# Estimates from a network trained on simulations

With ML-r²SCAN, we obtain for hexagonal Si₂Pd₃Zn in P6₃/mmc, No. 194 a Poisson's ratio (μ) of 0.37.
With ML-r2SCAN+U, we obtain for ScLaS2O8 in F222 a Poisson's ratio (μ) of 0.33.
With ML-r²SCAN, we obtain for tetragonal Ru₁₉Fe₃Zn₁₄Ca₄ in P4/mmm, No. 123 a Poisson's ratio (μ) of 0.33.
With ML-r2SCAN+rVV10, we obtain for rhombohedral DySbTe₃ in R3m, No. 160 a Poisson's ratio (μ) of 0.24.
With ML-r²SCAN, we obtain for monoclinic MgRhCa₄ in C2/c, No. 15 a Poisson's ratio (μ) of 0.31.
With ML-r2SCAN+rVV10, we obtain for monoclinic CH₂RhF in P2₁, No. 4 a Poisson's ratio (μ) of 0.31.
Calculations on Hf3SnC2 in P63/mmc with ML-r²SCAN yield a Poisson's ratio (μ) of 0.21.
Calculations on tetragonal PtMo₂Ta₃ in P4/mmm, No. 123 with ML-r²SCAN yield a Poisson's ratio (μ) of 0.35.